compound; symmetry; case; method; percentage contribution of tunneling to thermal conductivity
WMnAgO6; C2/c; T = 300 K; ML-r2SCAN; 9
Pt3Tl2Se4; Fmmm; T = 300 K; ML-r2SCAN+rVV10; 14
CdZnY2Sb2S2; P-6m2; T = 300 K; ML-r2SCAN+rVV10; 8
CaCN2; P21; at 300 K; ML-r2SCAN; 7
BaYCuSe3; Cmcm; at 300 K; ML-r2SCAN+rVV10; 6
Ca2Cs7Sb9TeO30; P21/c; T = 300 K; ML-r2SCAN; 31
YO2; P21/c; at 300 K; ML-r2SCAN; 4
Hg4ZnMgO6; Cmc21; T = 300 K; ML-r2SCAN; 18
RhBiO3; Pmc21; T = 300 K; ML-r2SCAN; 5
GdSbO4; P21/c; T = 300 K; ML-r2SCAN; 9
MgSO4; Cmcm; T = 300 K; ML-r2SCAN; 3
In2TeS2; I41md; T = 300 K; ML-r2SCAN+rVV10; 4